Estimates, from a fitted model

ML-estimated fundamental gap [eV]:
InHg4As3.4Br2.6 1.6
In1.3Cu0.49Se2.51 1.0
Ni0.91Mn0.09O 3.7
GeBaS2 2.6
Ba5SnPt2SeS10 1.7
GaSb0.07P0.93 2.0
ZrTl3Cu0.8Ag3.2Se6 1.0
TaAgMo0.2Se1.8O7 3.2
monoclinic Li2ZnSiSe4 [#7] 3.1
La3DyO6 5.1
Ga5CuS8 2.6
YAg2Se3 1.4
Cs2KDyCl6 6.7
BaCeCl4 2.9
MgAs2O6 [P-31m] 5.2
Cu2Mg0.8Cd0.2SnS4 1.6